Surrogate-model predictions

{"formula": "HfO₂", "sg": "Pca2₁, orthorhombic", "case": "aluminum–arsenic defect pair (AlHf–AsO)", "xc": "ML-HSE06", "remark": "shallow levels aren't counted", "transition level above valence band (+2/0) [eV]": 2.65}